Values estimated by a neural network for real and hypothetical materials.

| crystal | symmetry | system | theory | remark | transition level above valence band (0/-1) [eV] |
|---|---|---|---|---|---|
| orthorhombic Li$_{2}$MgBr$_{4}$ | Cmmm | Se atom occupying a Br lattice site | ML-DD-RSH-CAM | further charges may be stable | 2.9 |
| monoclinic BeAlSiP$_{3}$ | Cc | P vacancy | ML-r2SCAN with HSE06 band edges | further charges may be stable | 1.6 |
| Ba4Se3O | Pmn21 | N on Se's site | ML-r2SCAN+rVV10 with HSE06 band edges | further charges may be stable | 1.9 |
| alpha-spodumene (LiAlSi$_{2}$O$_{6}$) | - | C atom occupying an Al lattice site | ML-HSE06 | further charges may be stable | 5.1 |
| LaY(BO3)2 | Pmc21 | B vacancy | ML-r2SCAN with HSE06 band edges | further charges may be stable | 2.2 |
| monoclinic InAlTe$_{3}$ | Cc | Mg atom occupying an In lattice site | ML-HSE06 | further charges may be stable | 0.1 |
| orthorhombic Mg$_{2}$InPN$_{4}$ | Pmn2$_{1}$ | native N interstitial | ML-HSE06 | further charges may be stable | 2.4 |
| rhombohedral Y$_{3}$IrO$_{6}$ | R$\bar{3}$ | Mg atom occupying an Y lattice site | ML-HSE06 | further charges may be stable | 0.6 |
| La4Si2O7Se3 | I41/amd | Mg on La's site | ML-HSE06 | further charges may be stable | 0.4 |
| GeO | Pca21 | Al on Ge's site | ML-DD-RSH-CAM | further charges may be stable | 1.9 |
| cubic ordered CdTe$_{0.875}$S$_{0.125}$ | F$\bar{4}$3m | Li atom occupying a Cd lattice site | ML-r2SCAN+rVV10 with HSE06 band edges | further charges may be stable | 0.1 |
| cubic scandium pyrosilicate | Fd$\bar{3}$m | Sc-on-Si antisite defect | ML-HSE06 | further charges may be stable | 0.8 |
| rhombohedral Ba$_{2}$BiSbO$_{6}$ | R$\bar{3}$ | N atom occupying an O lattice site | ML-HSE06 | further charges may be stable | 0.7 |
| tetragonal yttrium orthoniobate | I4$_{1}$/amd | native O interstitial | ML-r2SCAN with HSE06 band edges | further charges may be stable | 2.8 |
| trigonal CaZn$_{2}$Sb$_{2}$ | P$\bar{3}$m1 | Ga atom occupying a Sb lattice site | ML-HSE06 | further charges may be stable | 0.0 |
| MgBeSe2 | Pmc21 | Be on Mg's site | ML-r2SCAN+rVV10 with HSE06 band edges | further charges may be stable | 3.6 |
| CaAgScS3 | P21/m | Ca on Sc's site | ML-r2SCAN+rVV10 with HSE06 band edges | further charges may be stable | 0.0 |
| monoclinic Ca$_{2}$ZnBi$_{2}$ | P2$_{1}$/c | Sn atom occupying a Bi lattice site | ML-r2SCAN with HSE06 band edges | further charges may be stable | 0.0 |
| tetragonal Na$_{2}$HgO$_{2}$ | I4/mmm | Li atom occupying a Hg lattice site | ML-r2SCAN with HSE06 band edges | further charges may be stable | 1.5 |
| tetragonal ZnGa$_{2}$SiAs$_{4}$ | I$\bar{4}$2m | Li atom occupying a Zn lattice site | ML-HSE06 | further charges may be stable | 0.0 |
| rhombohedral ordered Ga$_{0.5}$Al$_{0.5}$As | R3m | Sr atom occupying an Al lattice site | ML-r2SCAN+rVV10 with HSE06 band edges | further charges may be stable | 0.2 |
| rhombohedral ordered PbZr$_{0.5}$Ti$_{0.5}$O$_{3}$ | R3m | Nb atom occupying a Zr lattice site | ML-HSE06 | further charges may be stable | 3.5 |
| monoclinic SrSn(PO$_{4}$)$_{2}$ | C2/c | Ca atom occupying a Sr lattice site | ML-HSE06 | further charges may be stable | 5.3 |
| hexagonal Ca$_{2}$CuZn$_{2}$P$_{3}$ | P6$_{3}$/mmc | Cr atom occupying a Zn lattice site | ML-r2SCAN with HSE06 band edges | further charges may be stable | 0.2 |
| tetragonal ZnIn$_{2}$SnP$_{4}$ | I$\bar{4}$2m | Li atom occupying a Zn lattice site | ML-r2SCAN with HSE06 band edges | further charges may be stable | 0.0 |
| rhombohedral Mg$_{2}$P$_{2}$Se$_{6}$ | R$\bar{3}$ | N atom occupying a Se lattice site | ML-HSE06 | further charges may be stable | 0.5 |
| tetragonal PtSnO$_{4}$ | I4/m | N atom occupying an O lattice site | ML-HSE06 | further charges may be stable | 2.2 |
| PrInO3 | Pnma | V on Pr's site | ML-r2SCAN with HSE06 band edges | further charges may be stable; 4f levels left out | 3.5 |
| monoclinic ordered MgGeAs$_{0.5}$P$_{1.5}$ | C2 | O atom occupying an As lattice site | ML-HSE06 | further charges may be stable | 1.0 |
| tetragonal AuAlSnSe$_{4}$ | I$\bar{4}$ | N atom occupying a Se lattice site | ML-r2SCAN+rVV10 with HSE06 band edges | further charges may be stable | 0.4 |
| MgSc2Se4 | P63/m | Se vacancy | ML-HSE06 | further charges may be stable | 2.2 |
| tetragonal Rb$_{2}$HgSnSe$_{4}$ | I$\bar{4}$2m | As atom occupying a Se lattice site | ML-HSE06 | further charges may be stable | 1.3 |